Machine-learning estimates, not calculations

compound & method & remark & result \\
\hline
Ni(111) with a Nb$_{3}$Au(111) overlayer & estimated r2SCAN+rVV10 & - & interface separation energy 4.08 J/m² \\
ZrMo$_{2}$(100) with a LaRu$_{2}$(100) overlayer & estimated r2SCAN+rVV10 & - & interface separation energy 5.28 J/m² \\
Li$_{2}$Te(111) with a PrMg$_{2}$(111) overlayer & estimated r2SCAN+rVV10 & this method failed a lab check: work of separation & interface separation energy 0.69 J/m² \\
ZrPtGe(001) with a TiAl$_{3}$(001) overlayer & estimated r2SCAN+rVV10 & - & interface separation energy 3.79 J/m² \\
P63/mmc Ta3AlC2(0001) on Pnma GdGaO3(110) & estimated r2SCAN+rVV10 & this method failed a lab check: work of separation & interface separation energy 2.61 J/m² \\
SnF$_{3}$(100) with a ZnFe$_{2}$O$_{4}$(100) overlayer & estimated r2SCAN+rVV10 & - & interface separation energy 1.54 J/m² \\
NbAs(103) with a ScSi(111) overlayer & estimated r2SCAN+rVV10 & - & interface separation energy 1.92 J/m² \\
TaC(100) with a ThSe(100) overlayer & estimated r2SCAN+rVV10 & - & interface separation energy 1.45 J/m² \\
Be(0001) on HfO2(001) (tetragonal zirconia structure) & estimated r2SCAN+rVV10 & this method failed a lab check: a work of adhesion's change between two substrates & work of interfacial separation per unit area 0.86 J/m² \\
K$_{2}$Se(110) with a HoTe(100) overlayer & estimated r2SCAN+rVV10 & this method failed a lab check: work of separation & interface separation energy 0.42 J/m² \\
AlGaN$_{2}$(100) [wurtzite (11-20)] with a Zr$_{2}$N$_{2}$S(0001) overlayer & estimated r2SCAN+rVV10 & - & interface separation energy 2.05 J/m² \\
ZrGe(110) with a Zr$_{3}$Si(110) overlayer & estimated r2SCAN+rVV10 & - & interface separation energy 3.4 J/m² \\
FeSn(0001) with a Pt(100) overlayer & estimated r2SCAN+rVV10 & - & interface separation energy 4.7 J/m² \\
TiS$_{2}$(0001) with a K$_{3}$As(0001) overlayer & estimated r2SCAN+rVV10 & - & interface separation energy 0.79 J/m² \\
ZrGeTe$_{4}$(010) with a ScSi(010) overlayer & estimated r2SCAN+rVV10 & this method failed a lab check: work of separation & interface separation energy 1.04 J/m² \\
VIr$_{3}$(100) with an Y$_{4}$C$_{5}$(010) overlayer & estimated r2SCAN+rVV10 & - & interface separation energy 4.34 J/m² \\
AgInSe$_{2}$(110) with a NbGe$_{2}$(0001) overlayer & estimated r2SCAN+rVV10 & this method failed a lab check: work of separation & interface separation energy 1.26 J/m² \\
Sn(100) with an Ir$_{4}$Si$_{5}$(001) overlayer & estimated r2SCAN+rVV10 & - & interface separation energy 1.96 J/m² \\
SiGe(110) with a Cu$_{3}$Al(021) overlayer & estimated r2SCAN+rVV10 & this method failed a lab check: work of separation & interface separation energy 2.2 J/m² \\
GaSb(110) with a Ni$_{5}$Ge$_{3}$(100) overlayer & estimated r2SCAN+rVV10 & this method failed a lab check: work of separation & interface separation energy 1.99 J/m² \\
Pb(111) on WB(112) (α-MoB structure) & estimated r2SCAN+rVV10 & this method has passed no lab check, and failed one on pairs that react & work of interfacial separation per unit area 1.55 J/m² \\
TiB(001) with a Ti(10-10) overlayer & estimated r2SCAN+rVV10 & - & interface separation energy 5.58 J/m² \\
CrB-type YSi(111)/Au(001) interface & estimated r2SCAN+rVV10 & this method has passed no lab check, and failed one on pairs that react & work of interfacial separation per unit area 2.5 J/m² \\
RhF$_{3}$(01-12) with an YCrO$_{3}$(110) overlayer & estimated r2SCAN+rVV10 & - & interface separation energy 2.03 J/m² \\